Compound, Symmetry, Method, Remark, Maximum zone-center phonon frequency (no LO-TO splitting) [cm^-1]
SrPtTeO6, P312, ML-r2SCAN meta-GGA, without LO-TO splitting, 674
Na3Cd4SiP5, "P1, no. 1", ML-r2SCAN meta-GGA, without LO-TO splitting, 450
Y2In3Co2BO12, "P-1, no. 2", ML-r²SCAN+U, without LO-TO splitting, 970
Rb3As4OI2Cl4F7, "P1, no. 1", ML-HSE06 hybrid DFT, without LO-TO splitting, 821